{"compound": "Li3TlTiS4", "space_group": "P-43m, cubic", "method": "ML-r2SCAN and r2SCAN+rVV10", "electronic dielectric constant": 4.41}
{"compound": "Th2PN2H", "space_group": "Cmcm, orthorhombic", "method": "ML-r²SCAN", "electronic dielectric constant": 8.8}
{"compound": "RuTaO4", "space_group": "P21212", "method": "ML-HSE", "electronic dielectric constant": 7.77}
{"compound": "CsZn2Sr2Ca2H5S4", "space_group": "I4/mmm, tetragonal", "method": "ML-r²SCAN", "high-frequency dielectric constant ε_∞ (r2SCAN)": 4.32}